compound  symmetry  case  method  formation energy E_f [eV]
Hf2Al6GePt3  No. 8  neutral Hf vacancy, at the Hf-rich extreme  ML-r²SCAN  2.64
BaZrWN4  No. 11  neutral N vacancy, at the N-rich extreme  ML-r²SCAN  2.84
ScMgB  No. 216  neutral Mg vacancy, at the Mg-rich extreme  ML-r²SCAN  0.86
PtGa2  No. 225  neutral Ga vacancy, at the Ga-rich extreme  ML-r²SCAN  1.52
La31Y  Pm-3m  neutral La vacancy, La-rich  ML-r²SCAN  1.03
lithium zinc nitride  No. 64  neutral N vacancy, at the N-rich extreme  ML-r²SCAN  1.92
HfZr2N  No. 129  neutral N vacancy, at the N-rich extreme  ML-r²SCAN  4.07
sodium metastannate  No. 63  neutral O vacancy, at the O-rich extreme  ML-r²SCAN  3.61